At the ML-r2SCAN+rVV10 level, GeC$_{2}$S$_{6}$ (R3) shows a vibrational free energy (100 K) of 61.0 meV/atom. According to ML-r2SCAN+U, MnAsCrO$_{4}$ (P2$_{1}$) (at T = 300 K) has a lattice thermal conductivity in 100 nm grains of 3.19 W/(m K). At the ML-r2SCAN shifted to the HSE06 gap level, La$_{2}$MgSiO$_{6}$ (R$\bar{3}$) shows an efficiency of an ideal solar cell 0.5 μm thick by direct absorption of 0.0 %. At the ML-r2SCAN level, Ag$_{3}$Sc$_{3}$PbSe$_{8}$ (silver scandium lead selenide) (R$\bar{3}$m) shows an interband ε2 (1.5 eV) of 2.38. According to ML-r2SCAN, Mg(BF4)2 (P-3m1) has a r2SCAN gap without the coupling of 8.42 eV. According to ML-r2SCAN+rVV10, CuNiGaSe$_{3}$ (copper nickel gallium selenide) (I$\bar{4}$2d) has a magnetisation of 0.005 T. At the ML-r2SCAN level, RbMnSb (rubidium manganese antimonide) (P3m1) (at T = 300 K) shows a frequency below which heat is carried (50%) of 41.3 cm-1. At the ML-r2SCAN with HSE06 band edges level, Ca$_\text{i}$ in CaCuP (calcium copper phosphide) (P6$_{3}$/mmc) (at the allowed chemical potentials that minimize its formation energy) (remark: further charges may be stable) shows a formation energy with Fermi level at valence band top (charge +1) of 5.05 eV. According to ML-r2SCAN, Ti4SnGaAl2 (Fddd) has an elastic constant (C12) of 85 GPa. According to ML-r2SCAN, Cu$_{6}$SiAsPd$_{4}$Pt$_{5}$ (Pmmn) has a lowest plasma frequency of 3.65 eV. According to ML-r2SCAN, TlLi2Ga3F12 (R-3m) has a distance to the next valence band of 1.336 eV. According to ML-r2SCAN with spin–orbit coupling, C$_{10}$H$_{14}$O$_{3}$Ge$_{2}$ (P2$_{1}$) has a conduction spin splitting of 0.0 meV.